Estimated by a model fitted to DFT

formula	method	remark	work of separation [J/m²]
L12 NbRh₃ (110)/L21 Co₂FeAl (110) junction	ML-r2SCAN+rVV10	-	4.57
Pm-3m LuMg(110) on R32 Ni3Se2(01-12)	ML-r2SCAN+rVV10	-	2.75
tetragonal NbAs (103)/B2 TiTc (111) junction	ML-r2SCAN+rVV10	-	3.52
tetragonal Ta₅Ge₃ (110)/tetragonal CuMnAs (100) junction	ML-r2SCAN+rVV10	-	3.08
hexagonal NiSb (101̄1)/L10 NbIr (100) junction	ML-r2SCAN+rVV10	-	3.52
face-centered cubic Ag (110)/monoclinic Nb₂O₅ (001) junction	ML-r2SCAN+rVV10	this method failed a lab check: work of separation	0.58
cubic La (111)/orthorhombic CaAg (001) junction	ML-r2SCAN+rVV10	-	1.51
rhombohedral RbSmSe₂ (0001)/trigonal CaZn₂As₂ (0001) junction	ML-r2SCAN+rVV10	-	0.33
tetragonal PrOI (001)/tetragonal ZnGeAs₂ (100) junction	ML-r2SCAN+rVV10	-	0.24
TiSi₂ (001) [Fddd]/rhombohedral Pt₂Te₃ (0001) junction	ML-r2SCAN+rVV10	-	0.98
hexagonal TaSi₂ (0001)/orthorhombic SrCaGe (001) junction	ML-r2SCAN+rVV10	this method failed a lab check: work of separation	1.79
Fm-3m NiSi2(111) on P42/mnm NiF2(110)	ML-r2SCAN+rVV10	this method failed a lab check: work of separation	0.74
cubic C (111)/tetragonal CuAlS₂ (110) junction	ML-r2SCAN+rVV10	-	1.68
cubic TiN (100)/orthorhombic Y₃Ge₄ (001) junction	ML-r2SCAN+rVV10	-	1.14
hexagonal LaCu₂ (101̄0)/tetragonal TaO₂ (101) junction	ML-r2SCAN+rVV10	-	2.09
L12 CuAu₃ (111)/tetragonal BaNb₄O₆ (001) junction	ML-r2SCAN+rVV10	-	1.22
trigonal Li₂CeN₂ (0001)/orthorhombic Rb₂PtS₂ (011) junction	ML-r2SCAN+rVV10	-	0.48
bcc Mo (110)/trigonal B₂O₃ (011̄1) junction	ML-r2SCAN+rVV10	this method failed a lab check: work of separation	0.77
Fm-3m Li3Sb(100) on Pm-3m Ca3PN(110)	ML-r2SCAN+rVV10	-	1.18
hexagonal Ho (101̄0)/AlB2-type ThNi₂ (0001) junction	ML-r2SCAN+rVV10	-	3.69
Fd-3m Fe3O4(100) on P4/nmm ThOSe(001)	ML-r2SCAN+rVV10	this method failed a lab check: work of separation	1
hexagonal YGa₂ (0001)/bcc Li (100) junction	ML-r2SCAN+rVV10	-	2.17
P-421m BaS3(101) on F-43m GaAs(111)B	ML-r2SCAN+rVV10	-	0.9
Fm-3m SrO(100) on Pnnm FeSe2(010)	ML-r2SCAN+rVV10	-	0.49
cuprite Cu₂O (110)/half-Heusler TmNiSb (100) junction	ML-r2SCAN+rVV10	-	2.42
hexagonal SrPd₅ (0001)/L21 Co₂MnGe (111) junction	ML-r2SCAN+rVV10	-	4.01
cuprite Cu₂O (110)/tetragonal Ba₂CaWO₆ (112) junction	ML-r2SCAN+rVV10	-	1.22
cubic GaN (100)/cubic SnTe (100) junction	ML-r2SCAN+rVV10	-	2.93
P63/mmc Ru(10-11) on Pm-3m Ni3Ge(111)	ML-r2SCAN+rVV10	-	4.52
body-centered tetragonal In (101)/orthorhombic V₆Si₅ (110) junction	ML-r2SCAN+rVV10	-	1.99
tetragonal BaNb₇O₉ (001)/trigonal BaZnO₂ (011̄2) junction	ML-r2SCAN+rVV10	this method failed a lab check: work of separation	1.5
R-3m Y2C(0001) on R-3m GeSb2Te4(0001)	ML-r2SCAN+rVV10	this method failed a lab check: work of separation	1.97